Estimated by a model fitted to DFT

P63/mmc Tc(0001) on I41/a CaMoO4(112) / ML-r2SCAN+rVV10 (remark: this method failed a lab check: work of separation) / W_sep 1.28 J/m^2
NdSe(100) (Fm3̄m) on top of Cu₆Sn₅(110) (C2/c) / ML-r2SCAN+rVV10 / W_sep 1.43 J/m^2
Sc₃InN(110) (Pm3̄m) on top of CuInTe₂(001) (I4̄2d) / ML-r2SCAN+rVV10 (remark: this method failed a lab check: work of separation) / W_sep 2.24 J/m^2
ZrTe(101̄0) (P6̄m2) on top of Li₂Te(111) (Fm3̄m) / ML-r2SCAN+rVV10 (remark: this method failed a lab check: work of separation) / W_sep 0.33 J/m^2